Predictions of a model fitted to DFT for real and hypothetical materials:

* Sr2AlRu2VO10 (space group P1): ML-r2SCAN energy by which FM order is favored over the best competing order -72 meV per magnetic atom